crystal; symmetry; functional; SOC-induced valence-band spin splitting [meV]
Bi4O6Cr; P21/c; ML-r2SCAN + spin-orbit coupling; 0.0
C4H8Sr3N6O10S2; P-1; ML-r2SCAN + spin-orbit coupling; 0.0
CdTe2O5; R-3; ML-r2SCAN + spin-orbit coupling; 0.0
Ce2SeCl2F2; R-3m; ML-r2SCAN + spin-orbit coupling; 0.0
Ra3PdAl10O20; Ama2; ML-r2SCAN + spin-orbit coupling; 0.3
NaScC2O6; C2/c; ML-r2SCAN + spin-orbit coupling; 0.0
RhPdGaO4; P-1; ML-r2SCAN + spin-orbit coupling; 0.0
Ba8AgP5; P1; ML-r2SCAN + spin-orbit coupling; 18.8
KLaHgF6; P3; ML-r2SCAN + spin-orbit coupling; 9.5
CsAg2BrF2; C2; ML-r2SCAN + spin-orbit coupling; 9.7
KGaI4 (potassium gallium iodide); Pnma; ML-r2SCAN + spin-orbit coupling; 0.0
IrS8I5; P-1; ML-r2SCAN + spin-orbit coupling; 0.0